Neural-network predictions for known or invented materials (not calculations):

When rhombohedral LiLa3CdO6 (No. 167) is calculated with ML-r²SCAN, the electron band mass is 0.77 m_e.
We ran ML-r²SCAN on monoclinic In5As4P (No. 4) and found that its electron band mass is 0.050 m_e.